{"compound": "tetragonal AlPtHf2", "space_group": "P4/mmm", "method": "ML-r2SCAN meta-GGA", "bulk/shear modulus ratio": 3.28}
{"compound": "CaCo7Sn8Sb7Pt7", "space_group": "P4mm", "method": "ML-r2SCAN meta-GGA", "bulk/shear modulus ratio": 2.38}
{"compound": "cubic Co2Nb3Si", "space_group": "Fd-3m", "method": "ML-r2SCAN meta-GGA", "bulk/shear modulus ratio": 3.23}
{"compound": "orthorhombic Ga3Sr4Si", "space_group": "Pmm2", "method": "ML-r2SCAN meta-GGA", "bulk/shear modulus ratio": 1.49}